Crystal, Space group, Functional, Interband ε2 (1.5 eV)
Hf3P3Zn2, Cmcm, ML-DFT-r2SCAN, 20.2
Ta2IrIn, P6_3/m, ML-DFT-r2SCAN, 26.1
In2Cu3Rh3, R3m, ML-DFT-r2SCAN, 25.9
ordered BaMg1.5Zn0.5Ge2, P-4m2, ML-DFT-r2SCAN, 6.14
Pa3ScPt12, P4/mmm, ML-DFT-r2SCAN, 23.3
Sc3CB2, P312, ML-DFT-r2SCAN, 14.7
MgZrBeSc, F-43m, ML-DFT-r2SCAN, 24.7
HfTi2RhCu2Zn3, Pn-3m, ML-DFT-r2SCAN, 27.3
CoNiPd9, Amm2, ML-DFT-r2SCAN, 31.7
BaIr6, Im-3m, ML-DFT-r2SCAN, 37.0
Sc2Pd9Zn, P4/mmm, ML-DFT-r2SCAN, 14.7
Y12Mg2Zn5Ag5, P2/m, ML-DFT-r2SCAN, 17.7